According to ML-RPBE, the (10-14) facet of rhombohedral Y5C3 (yttrium carbide) (space group No. 166) has an adsorption energy of OH by RPBE of -2.51 eV.
At the ML-r2SCAN+rVV10 level, bilayer Sr2In2Se5 (remark: this method failed a lab check) shows a work of separation of 0.286 J/m².